# Machine-learning estimates for real and hypothetical materials (not simulated directly)

C2/m NbSb2(001)/F-43m GaAs(100) by ML-r2SCAN+rVV10 (remark: this method failed a lab check) -> W_sep 2.11 J m-2
PbSnO3/LaScO3 heterojunction, strained to NaNbO3 (001) by an ML model of a dielectric-dependent hybrid with spin–orbit coupling (remark: this method failed a lab check) -> valence band offset Ev(PbSnO3) − Ev(LaScO3) 0.48 eV
zinc tin phosphide(101) surface (I-42d), from the bulk band edges by ML-HSE06 hybrid DFT -> ionization potential (IP) 5.10 eV
iron(II) selenide (P63mc) by ML-HSE06 hybrid DFT -> ε∞ 7.28
Fm-3m La(100)/F-43m InP(100) by ML-r2SCAN+rVV10 (remark: this method failed a lab check) -> W_sep 2.94 J m-2
Rb3Ba2NpO6 (P213) by ML-r2SCAN+rVV10 (remark: without LO-TO splitting) -> highest optical phonon frequency at Γ 580 1/cm
two-layer ZnTi4H2O4(H2O)2 by ML-r2SCAN+rVV10 (remark: this method failed a lab check) -> work of separation W_sep 0.490 J m-2
KNdMnTeO6 (P21) by ML-r2SCAN+U -> shear elastic modulus 53 GPa
F-43m InSb(110)/P21/m V2O5(001) junction by ML-r2SCAN+rVV10 with HSE06 band edges -> valence band offset Ev(InSb) − Ev(V2O5) 2.41 eV
Cs4Rb8Sc3O6 (I4/mmm) by ML-r2SCAN meta-GGA -> predicted band gap 0.00 eV
YCu4Ag(100) surface (F-43m) by ML-r2SCAN meta-GGA -> surface formation energy 1.51 J m-2
calcium (P63/mmc), dilute Ge dopant by ML-r2SCAN meta-GGA -> enthalpy of dissolution of the solute from its elemental form -0.98 eV